Values estimated by a neural network for materials that may not exist (not calculations).

compound, symmetry, system, theory, heat-capacity-weighted anharmonic linewidth (% of frequency)
IrAsSe, Pmn21, 300 K, ML-DFT (r2SCAN), 0.23
Ge2TeSe, R3m, 300 K, ML-r2SCAN+rVV10, 2.22
LiFeF4, P21/c, 300 K, ML-r2SCAN+U, 5.68
antimonous chloride, R-3, 300 K, ML-r2SCAN+U+rVV10, 7.16
Ba3Sn5Te2Se9, Cmce, 300 K, ML-r2SCAN+rVV10, 4.37
RbIn4B9W2O26, C2/c, 300 K, ML-DFT (r2SCAN), 2.07
Ge8Bi2Se8S3, C2/c, 300 K, ML-r2SCAN+rVV10, 4.03
Tl2UPu2S6, C2/m, at 300 K, ML-r2SCAN+rVV10, 3.53
MgZr(VO4)2, C2/m, 300 K, ML-DFT (r2SCAN), 2.65
La2SeO6, P212121, 300 K, ML-DFT (r2SCAN), 2.09
AgScTe2, R-3m, at 300 K, ML-r2SCAN+rVV10, 6.96
Al2In5Ga3Sb10, P21/c, at 300 K, ML-r2SCAN+rVV10, 0.87
NaSrMn2(HPO4)2(PO4), C2/c, 300 K, ML-r2SCAN+U, 3.45
RbK6(BO3)2F, Pnma, 300 K, ML-DFT (r2SCAN), 7.51
Ag2ZrTeHS, C2/m, 300 K, ML-DFT (r2SCAN), 6.09
YAcC2O7, C2, 300 K, ML-DFT (r2SCAN), 4.43
Tl3YBr6, R-3, at 300 K, ML-r2SCAN+rVV10, 7.89
RbTm5Te8, C2/m, 300 K, ML-DFT (r2SCAN), 2.79
La2Sc2O5, Pnnm, 300 K, ML-DFT (r2SCAN), 2.20
BaGe(AlO3)2, R-3, 300 K, ML-DFT (r2SCAN), 1.44
Be6Si4CO12, I-43m, 300 K, ML-DFT (r2SCAN), 0.35
BaSrCu4F12, Cc, 300 K, ML-r2SCAN+U, 5.84
Ba2BN2I, P21/m, 300 K, ML-DFT (r2SCAN), 3.00
Rb4VRe6BiS17, P-6m2, 300 K, ML-r2SCAN+rVV10, 1.40
TlPt2S3, P-3m1, 300 K, ML-DFT (r2SCAN), 1.38
GaCrPO6, P42nm, 300 K, ML-r2SCAN+U, 1.73
BiSc15O24, C2, 300 K, ML-DFT (r2SCAN), 2.02
Cd2O2(CCl2), P-3m1, 300 K, ML-DFT (r2SCAN), 6.37
Ca3ZnWO6, P-42m, 300 K, ML-r2SCAN+U, 4.04
CaBe14CoO16, P4/mmm, 300 K, ML-r2SCAN+U, 1.01
TlLa2CuSe4, Cmcm, 300 K, ML-r2SCAN+rVV10, 4.14
Zn3CoS4, P-43m, 300 K, ML-DFT (r2SCAN), 1.01